ML-r2SCAN+rVV10 with HSE06 band edges predicts that a NdGa2 (10-12) [P6/mmm] contact to MgTe2 (100) [Pa-3] (remark: this method failed a lab check; 4f levels left out) has a Schottky barrier to the conduction band of 0.72 eV. ML-r2SCAN meta-GGA gives the (11-20) surface of Sr7Sn(BO3)6 in R-3 a surface energy per unit area of 0.92 J/m². ML-r2SCAN meta-GGA gives a crystalline TcNbN2/a-ZrO2 gate stack, with 4.5 interfacial O atoms per nm² (remark: a learned potential made the glass; this method failed a lab check) a Φm,eff of 4.83 eV. ML-r2SCAN meta-GGA gives a Zr3Hf/a-Al2O3 gate stack, with 4.5 interfacial O atoms per nm² (remark: a learned potential made the glass; this method failed a lab check) a Φm,eff of 3.63 eV. ML-r2SCAN meta-GGA predicts that Rb2Pd(H2P2O7)2·2H2O(100) in P-1 (from the bulk band edges) has an ionization energy of 6.04 eV. ML-r2SCAN+rVV10 gives PTeCl9 in Ima2 (remark: without LO-TO splitting) a highest Γ-point phonon frequency of 572 cm-1. ML-r2SCAN meta-GGA predicts that Zr8TaC8 in Immm has a ρ(300 K) of 22.3 μΩ·cm. ML-r2SCAN meta-GGA gives the (301) surface of LaMg4Sn2 in P42/mnm a work function of 3.61 eV. ML-HSE06 on a learned potential's paths predicts that O interstitial migration in Ra3Sr3Ti2Sn2O14 in C2/c (path: the easiest) has a barrier height for migration of 1.04 eV. ML-r2SCAN+rVV10 predicts that non-crystalline 88P2O5-12Nb2O5 (mol%) (remark: a learned potential made the glass) has an E-modulus of 58 GPa. ML-r2SCAN+rVV10 gives a ZrPtGe (001) [Pnma]/PbSe (100) [Fm-3m] stack (remark: this method failed a lab check) an interfacial work of separation of 1.44 J/m². ML-r2SCAN meta-GGA gives DyPtSb in F-43m an electron effective mass m* of 0.088 m0. ML-r2SCAN meta-GGA gives amorphous SiO2/HfO2 with a mixed-oxide dipole layer (75% Lu, 25% Sm) (remark: a learned potential made the glass; this method failed a lab check; the HfO2 is largely crystalline) a ΔVth of -0.300 V. ML-r2SCAN meta-GGA gives amorphous Bi-Al-Mg-O-N (cation ratio Bi:Al:Mg = 75:14:11, N/(N+O) = 0.49) (remark: a learned potential made the glass) a static dielectric constant of 24.4. ML-r2SCAN+U predicts that CdCoO(BO3) in C2/c has an electron effective mass m* of 4.4 m0. ML-r2SCAN on a learned potential's paths gives N migration by the vacancy mechanism in Co3AuN in Pm-3m (path: the easiest) a barrier height for migration of 3.21 eV. ML-vdW-DF3-opt2 gives Hf2TaB6(11-21) in P6/mmm a work function of 4.42 eV. ML-HSE06 hybrid DFT predicts that BaCr2Te4(010) in P2/c (from the bulk band edges) has an ionization energy of 4.59 eV. ML-r2SCAN+rVV10 with HSE06 band edges predicts that the BaZrO3 (100) [Pm-3m]/TlF3 (010) [Pnma] heterojunction has a VBM of the film relative to the substrate of 2.76 eV. ML-r2SCAN meta-GGA gives a-Ti55Zr45 (remark: a learned potential made the glass; the modulus is about 15% above a fully relaxed glass's) an E-modulus of 71 GPa. ML-r2SCAN meta-GGA predicts that Y3Co(031) in Pnma has a work function of 3.15 eV. ML-PBEsol+SOC gives half-Heusler ZrPdBi a ρ(300 K) of 79 μΩ·cm. ML-r2SCAN+rVV10 gives ML SnS supported on NiSi2 (110) an unrelaxed separation energy per unit area of 0.62 J/m². ML-r2SCAN meta-GGA gives Ti2NbTl in I4/mmm a predicted E_gap of 0.00 eV.